| compound | space group | method | remark | result |
|---|---|---|---|---|
| Cs5Sb3Te4As4 | I23 | ML-r2SCAN+rVV10, quasi-harmonic to first order | - | r2SCAN-calculated average linear thermal expansivity at T = 300 K 28.7 10⁻⁶/K |
| non-crystalline Co-B-Nb (8 at.% B and 6 at.% Nb, balance Co) | - | ML-r2SCAN | a learned potential made the glass | density (d) 8.71 g/cm³ |